Predictions of a model fitted to DFT for possibly hypothetical materials

Task: estimate the ML-r2SCAN+rVV10 result for Ta₂WO₇ in C2/m.
Answer: bulk modulus 238 GPa